Al0.6875Ga0.3125As0.375Sb0.625/InAs0.4375P0.5625 on In0.4375Ga0.5625As(001) by ML-HSE06+SOC (remark: this method failed a lab check) → VBO (first layer − the second layer) 0.44 eV
film of rhombohedral NiS(112̄0) on trigonal BaMg₂As₂(0001) by ML-r²SCAN+rVV10 with HSE06 band edges (remark: this method failed a lab check) → Schottky barrier height for electrons 1.16 eV
Mg5In8Sn (space group I-4), (100) surface by ML-r²SCAN → work function Φ 3.98 eV
TlMn3S2 (space group Immm), (103) surface by an ML model of the study of adsorption in HSE06+D4 (starting from r²SCAN+rVV10's structures) → H adsorption energy (HSE06+D4) 0.20 eV
BaLaTi3Os2SnS (space group P4/nmm) by ML-GGA-PBEsol → shear modulus G 41.8 GPa
monoclinic Fe₂O₁₂Si₄Sr (space group C2) by ML-HSE → estimated band gap 4.11 eV
tetragonal intermetallic Y₄ZrRh₃ (space group I4/mcm) by ML-r²SCAN → ħω_p 2.32 eV
tetragonal hafnium platinum germanide Hf₂PtGe₂ (space group P4/mbm), (301) surface by ML-r²SCAN → work function Φ 4.19 eV
Y4MgIr (space group F-43m) by ML-r²SCAN → formation energy -0.46 eV/atom
amorphous Al47Y29Zr24 oxide by ML-r²SCAN with HSE06's shift (remark: a learned potential made the glass; this method failed a lab check) → estimated Tauc optical gap 5.52 eV
amorphous SiO₂-MgO (36 mol% MgO, balance SiO₂) by an ML model of a learned potential → mass density 2.45 g/cm^3
cubic intermetallic Sc₃Bi₁₀Os₂Au₃ (space group Fm3̄m) by ML-r²SCAN+D4 → shear modulus G 22.4 GPa
tetragonal cesium iridium oxide CsIrO₄ (space group I4₁/a) by ML-r²SCAN → static εr 6.6
amorphous Te₀.₈₈La₀.₁₂O₁.₉₄ by ML-r²SCAN with HSE06's shift (remark: a learned potential made the glass; this method failed a lab check) → estimated Tauc optical gap 3.64 eV
monoclinic intermetallic Ti₂Ni₃ (space group C2/m) by ML-r²SCAN → ħω_p 2.88 eV
tetragonal beryllium indium aluminum selenide BeInAlSe₄ (space group I4̄) by ML-r²SCANh (remark: without LO-TO splitting) → highest Γ-point phonon frequency 490 cm⁻¹